Neural-network predictions for materials that may not exist

With ML-r2SCAN meta-GGA, we obtain for a neutral C vacancy (V_C) in Y2C [P42/mnm, #136] (C-rich) a defect formation energy of 1.3 eV.
Calculations on a neutral Po vacancy (V_Po) in Sn5Po7Se7S6 [P1, #1] (Po-rich) with ML-r2SCAN+rVV10 yield a defect formation energy of 0.5 eV.
With ML-r2SCAN meta-GGA, we obtain for a neutral O vacancy in Hf(TeO3)2 [P21] (O-rich) a defect formation energy of 3.1 eV.
Calculations on a neutral S vacancy (V_S) in HgZn2S3 [Cc, #9] (S-rich) with ML-HSE06 hybrid DFT yield a defect formation energy of 2.1 eV.
Calculations on a neutral O vacancy in Sr15Co2Sc2Ti6O35 [P-1] (O-rich) with ML-r2SCAN+U yield a defect formation energy of 0.3 eV.
Calculations on a neutral C vacancy (V_C) in Nb2GaC [P63/mmc, #194] (C-rich) with ML-r2SCAN meta-GGA yield a defect formation energy of 2.4 eV.
Calculations on a neutral Pt vacancy (V_Pt) in CaPtAu [Pnma, #62] (Pt-rich) with ML-r2SCAN meta-GGA yield a defect formation energy of 1.1 eV.
With ML-r2SCAN+rVV10, we obtain for a neutral Ti vacancy in TiSe2 [P-3m1] (Ti-rich) a defect formation energy of 5.8 eV.
Calculations on a neutral As vacancy in NiAs2O6 [R-3m] (As-rich) with ML-r2SCAN+U yield a defect formation energy of 10.2 eV.
Calculations on a neutral Rh vacancy (V_Rh) in NiRhCu [P4/nmm, #129] (Rh-rich) with ML-r2SCAN meta-GGA yield a defect formation energy of 1.6 eV.
With ML-r2SCAN meta-GGA, we obtain for a neutral Hf vacancy (V_Hf) in MgHfSe4 [I41/a, #88] (Hf-rich) a defect formation energy of 6.1 eV.
Calculations on a neutral Cu vacancy (V_Cu) in MnCu3 [P63/mmc, #194] (Cu-rich) with ML-r2SCAN meta-GGA yield a defect formation energy of 1.1 eV.
With ML-r2SCAN+rVV10, we obtain for a neutral S vacancy (V_S) in K7Sc2UInS10 [P1, #1] (S-rich) a defect formation energy of 2.9 eV.
Calculations on a neutral Te vacancy (V_Te) in Nb5Te8 [C2/m, #12] (Te-rich) with ML-r2SCAN meta-GGA yield a defect formation energy of 2.6 eV.
With ML-r2SCAN+rVV10, we obtain for a neutral S vacancy (V_S) in Ca2Mg2CdS5 [I-4, #82] (S-rich) a defect formation energy of 3.6 eV.
Calculations on a neutral O vacancy (V_O) in Ca23PdZr4O32 [Cmmm, #65] (O-rich) with ML-r2SCAN meta-GGA yield a defect formation energy of 4.7 eV.
With ML-r2SCAN+U, we obtain for a neutral O vacancy (V_O) in SrCu2PdO4 [Ama2, #40] (O-rich) a defect formation energy of 2.6 eV.
With ML-r2SCAN meta-GGA, we obtain for a neutral O vacancy in Cs2Sr2PuO6 [C2/m] (O-rich) a defect formation energy of 3.5 eV.
With ML-r2SCAN meta-GGA, we obtain for a neutral S vacancy (V_S) in BaMn3S6 [C2/m, #12] (S-rich) a defect formation energy of 0.9 eV.
Calculations on a neutral S vacancy (V_S) in La(SH)S [P21/m, #11] (S-rich) with ML-r2SCAN+rVV10 yield a defect formation energy of 1.8 eV.
With ML-r2SCAN+rVV10, we obtain for a neutral Te vacancy (V_Te) in As2Te2S [R-3m, #166] (Te-rich) a defect formation energy of 1.3 eV.
With ML-r2SCAN meta-GGA, we obtain for a neutral O vacancy (V_O) in Ag2LaGaO4 [P2/m, #10] (O-rich) a defect formation energy of 3.2 eV.
Calculations on a neutral O vacancy (V_O) in Pb7LaIn4Ta4O24 [P-42m, #111] (O-rich) with ML-r2SCAN meta-GGA yield a defect formation energy of 3.2 eV.
With ML-r2SCAN meta-GGA, we obtain for a neutral Ni vacancy (V_Ni) in Nd6FeNi5Pt6 [P3, #143] (Ni-rich) a defect formation energy of 0.3 eV.
Calculations on a neutral N vacancy (V_N) in ScTaNbN3 [Fm-3m, #225] (N-rich) with ML-r2SCAN meta-GGA yield a defect formation energy of 1.6 eV.
With ML-r2SCAN meta-GGA, we obtain for a neutral Mg vacancy in Mg7Sn4Pt2 [Pm-3m] (Mg-rich) a defect formation energy of 0.6 eV.
Calculations on a neutral O vacancy in Na2SnTeO6 [P-31c] (O-rich) with ML-r2SCAN meta-GGA yield a defect formation energy of 3.1 eV.
With ML-r2SCAN meta-GGA, we obtain for a neutral O vacancy in C16H13N3O3 [R3] (O-rich) a defect formation energy of 2.1 eV.
Calculations on a neutral Ag vacancy (V_Ag) in PbAg2GeS4 [I-42m, #121] (Ag-rich) with ML-r2SCAN meta-GGA yield a defect formation energy of 0.4 eV.
Calculations on a neutral Mo vacancy (V_Mo) in La5Si2B3MoPd6 [I4/mmm, #139] (Mo-rich) with ML-r2SCAN meta-GGA yield a defect formation energy of 1.2 eV.
Calculations on a neutral Ru vacancy (V_Ru) in CsRu2Sb2 [I4/mmm, #139] (Ru-rich) with ML-r2SCAN meta-GGA yield a defect formation energy of 0.2 eV.
With ML-r2SCAN meta-GGA, we obtain for a neutral N vacancy (V_N) in Hf4InN [P2/m, #10] (N-rich) a defect formation energy of 4.1 eV.